Estimated by a model fitted to DFT

| formula | method | remark | result |
|---|---|---|---|
| orthorhombic YGe₃(010) on cubic InAs(100) | ML-estimated r²SCAN+rVV10 | this method failed a lab check: work of separation | interface separation energy 1.92 J m-2 |
| CuAu(101)/CoSi₂(110) interface | ML-estimated r²SCAN+rVV10 | this method has passed no lab check, and failed one on pairs that react | work of interfacial separation per unit area 2.65 J m-2 |
| Cu(001)/polar orthorhombic hafnia-structured ZrO₂(110) interface | ML-estimated r²SCAN+rVV10 | this method failed a lab check: a work of adhesion's change between two substrates | work of interfacial separation per unit area 1.45 J m-2 |
| trigonal Er₂O₂Se(0001) on hexagonal Na₃As(0001) | ML-estimated r²SCAN+rVV10 | - | interface separation energy 0.44 J m-2 |
| TiAl(101)/V₂C(111) interface | ML-estimated r²SCAN+rVV10 | this method has passed no lab check, and failed one on pairs that react | work of interfacial separation per unit area 3.58 J m-2 |
| Pbam PbZrO3(001) on Cmcm BaZnOS(010) | ML-estimated r²SCAN+rVV10 | - | interface separation energy 0.73 J m-2 |
| cubic TbNiSb(110) on tetragonal ZrO₂(101) | ML-estimated r²SCAN+rVV10 | - | interface separation energy 1.39 J m-2 |
| trigonal SiTe₂(011̄1) on cubic CdTe(110) | ML-estimated r²SCAN+rVV10 | this method failed a lab check: work of separation | interface separation energy 0.18 J m-2 |
| hexagonal Cd(101̄1) on tetragonal W₅Si₃(100) | ML-estimated r²SCAN+rVV10 | - | interface separation energy 2.11 J m-2 |
| hexagonal SrAg₅(101̄0) on tetragonal ThOSe(001) | ML-estimated r²SCAN+rVV10 | this method failed a lab check: work of separation | interface separation energy 0.99 J m-2 |
| orthorhombic CaZrO₃(100) on trigonal SnSe₂(0001) | ML-estimated r²SCAN+rVV10 | - | interface separation energy 0.5 J m-2 |
| rhombohedral Zr₃O(101̄1) on hexagonal LaGa₂(101̄1) | ML-estimated r²SCAN+rVV10 | - | interface separation energy 2.17 J m-2 |